hexagonal C(0001) on Ca₃VN₃(100) by ML-r²SCAN+rVV10 with HSE06 band edges (remark: this method failed a lab check) → electron Schottky barrier 1.46 eV